Calculated results with some random noise added

{"compound": "anatase titanium(IV) oxide", "system": "vacancy–yttrium defect pair (V_O–Y_Ti)", "method": "approximate HSE06", "remark": "Y_Ti–v_O(+1) is lower with its parts further apart", "transition level above valence band (+2/+1) [eV]": 0.5}
{"compound": "zinc blende gallium monoarsenide", "system": "hydrogen–vacancy defect pair (Hᵢ–V_As)", "method": "approximate HSE06", "remark": "v_As–H_i(-2) can rearrange into a lower defect; v_As–H_i can rearrange into a lower defect", "transition level above valence band (0/-2) [eV]": 1.39}
{"compound": "beta-Si3N4", "space_group": "P63/m", "system": "Ge on Si's site next to O on N's site", "method": "approximate HSE06", "transition level above valence band (+1/-1) [eV]": 3.05}
{"compound": "sapphire (aluminum(III) oxide)", "system": "titanium–magnesium defect pair (Ti_Al–Mg_Al)", "method": "approximate HSE06", "transition level above valence band (+1/0) [eV]": 0.45}